K-terminated cubic perovskite-type KMgF3(001) with a Na(110) overlayer
functional: ML-r2SCAN+rVV10
remark: this method failed a lab check
contact angle: 104 degrees

orthorhombic perovskite-type LaScO3(001) with a Sn(100) overlayer
functional: ML-r2SCAN+rVV10
remark: this method failed a lab check
contact angle: 69 degrees

fluorite-type CoSi2(110) with a Mo(110) overlayer
functional: ML-r2SCAN+rVV10
remark: this method failed a lab check
contact angle: 68 degrees

WC-terminated ζ-Fe2N-type W2C(110) with an Al(001) overlayer
functional: ML-r2SCAN+rVV10
remark: this method failed a lab check
contact angle: 0 degrees

SiO2(100) (rutile type) with an Os(0001) overlayer
functional: ML-r2SCAN+rVV10
remark: this method failed a lab check
contact angle: 152 degrees

rhenium diboride-type ReB2(11−20) with a Pd(001) overlayer
functional: ML-r2SCAN+rVV10
remark: this method failed a lab check
contact angle: 0 degrees

Al-terminated 211 MAX-type Ti2AlN(0001) with an Ir(001) overlayer
functional: ML-r2SCAN+rVV10
remark: this method failed a lab check
contact angle: 51 degrees

anti-CdI2-type Nb2C(01−12) with a TiAl(101) overlayer
functional: ML-r2SCAN+rVV10
remark: this method failed a lab check
contact angle: 47 degrees

rutile-type RuO2(100) with a CuZn(110) overlayer
functional: ML-r2SCAN+rVV10
remark: this method failed a lab check
contact angle: 76 degrees

trigonal boria-type B2O3(01−11) with a Pd(111) overlayer
functional: ML-r2SCAN+rVV10
remark: this method failed a lab check
contact angle: 137 degrees

orthorhombic perovskite-type LaInO3(100) with a Mo(110) overlayer
functional: ML-r2SCAN+rVV10
remark: this method failed a lab check
contact angle: 103 degrees

wurtzite-type BeO(10−10) with a Re(0001) overlayer
functional: ML-r2SCAN+rVV10
remark: this method failed a lab check
contact angle: 136 degrees